compound, symmetry, theory, remark, result
Sr2CdO2Br2, C2/m, ML-HSEsol, without LO-TO splitting, ω_max(Γ) 582 cm^-1
Fe2PdRh, I-4m2, ML-DFT (r2SCAN), -, ħω_p 5.29 eV